Machine-learning estimates, not calculations

Task: estimate the estimated r2SCAN+rVV10 result for LaSF(001) [P4/nmm] deposited on KMgH3(110) [Pm-3m].
Answer: work of separation 1.04 J/m²

Task: estimate the estimated r2SCAN+rVV10 result for BaBr2(100) [Pnma] deposited on PbBr2(100) [Pnma].
Answer: work of separation 0.77 J/m²

Task: estimate the estimated r2SCAN+rVV10 result for TaNi3(100) [Pmmn] deposited on Cr2AlC(10-10) [P6_3/mmc].
Answer: work of separation 2.78 J/m²

Q: What does estimated r2SCAN+rVV10 give for NbAu2(10-10) [P6/mmm] deposited on Ni3C(11-23) [R-3c]?
A: The work of separation is 4.65 J/m².

Task: estimate the estimated r2SCAN+rVV10 result for I4/mmm SrGa4(112) on Fm-3m HoTe(100).
Answer: work of separation 1.26 J/m²

Task: estimate the estimated r2SCAN+rVV10 result for CdS(10-10) [P6_3mc] deposited on CdTe(100) [F-43m].
Answer: work of separation 0.47 J/m²

Q: What does estimated r2SCAN+rVV10 give for GaF3(01-12) [R-3c] deposited on Rb2SnCl6(100) [Fm-3m]?
A: The work of separation is 0.27 J/m².

Q: What does estimated r2SCAN+rVV10 give for Ir2P(100) [Fm-3m] deposited on HfTe5(010) [Cmcm]?
A: The work of separation is 1.42 J/m².